Rough figures, taken from calculations and perturbed at random.

Going by approximate r²SCAN, the transition level above valence band (+2/+1) for La_Zr in ordered Hf0.5Zr0.5O2 (Pc, alloy in an ordered configuration) (remark: the host may rearrange around La_Zr(+1); the host may rearrange around La_Zr(+2)) should be -0.35 eV.
The transition level above valence band (-1/-2) that approximate r²SCAN assigns to V_W-N_Se in 2H-tungsten(IV) selenide (P63/mmc) is about 0.58 eV.
The transition level above valence band (+1/0) that approximate r²SCAN assigns to Zr_Y in cubic yttrium(III) oxide is about 4.3 eV.
In this work, the transition level above valence band (0/-1) for V_N-C_N in w-aluminium nitride at the approximate PBE0 level is 4.64 eV.
Result for N on O's site next to a vacancy of O in rhombohedral LaAlO3 (R-3c), approximate r²SCAN level, transition level above valence band (+2/+1): 0.71 eV.
For the transition level above valence band (+3/+2) of N on O's site next to Ti on Zr's site in monoclinic ZrO2 (P21/c), approximate HSE yields about 1.87 eV.
For H_i-Zn_Cu in dicopper oxide (Pn-3m), the approximate HSE transition level above valence band (+1/0) is 0.78 eV.
Checked the approximate r²SCAN transition level above valence band (+2/0) for Sb on Sn's site next to Ta on Sn's site in rutile SnO2 (P42/mnm) (remark: at or just beyond a band edge in HSE06) and got about 2.2 eV.
The transition level above valence band (+2/+1) obtained with approximate HSE for Al_Si-Al_Si in zircon-type ZrSiO4 (remark: Al_Si–Al_Si(+2) can rearrange into a lower defect; the host may rearrange around Al_Si–Al_Si(+2); the host may rearrange around Al_Si–Al_Si(+1)) is -0.50 eV.
Question: For N_O-Lu_Hf in monoclinic hafnium dioxide (P21/c) (remark: the host may rearrange around Lu_Hf–N_O(+1)), what is the transition level above valence band (+1/-2) in approximate HSE? Answer: about 2.2 eV.
At the approximate PBE0 level, the transition level above valence band (+1/0) for Li_i-N_O in monoclinic gallia is about 1.81 eV.
For Ge on La's site next to N on O's site in hexagonal La2O3 (P-3m1) (remark: the host may rearrange around Ge_La–N_O(-2); some electrons of Ge_La–N_O(-4) may be the host's own), we find the approximate PBE0 transition level above valence band (-2/-4) to be about 4.9 eV.
Result for V_O-N_O in rhombohedral perovskite lanthanum aluminum oxide, approximate r²SCAN level, transition level above valence band (0/-1): 3.29 eV.
Entry for Zn_Ga-Ge_Ga in monoclinic gallia: approximate r²SCAN transition level above valence band (+1/0) = about 0.21 eV.
Question: For Sr_Hf-Al_Hf in ordered Hf0.5Zr0.5O2 (Pc, alloy in an ordered configuration) (remark: the host may rearrange around Al_Hf–Sr_Hf(-1)), what is the transition level above valence band (-1/-3) in approximate PBE0? Answer: about 1.72 eV.
Approximate HSE | Li on Zn's site next to Li on Zn's site in InGaZnO4 (P2/m, an ordered alloy) (remark: the host may rearrange around Li_Zn–Li_Zn(+1); a lower state of Li_Zn–Li_Zn(+1) may be missing; the host may rearrange around Li_Zn–Li_Zn(0)) | transition level above valence band (+1/0) | 0.32 eV
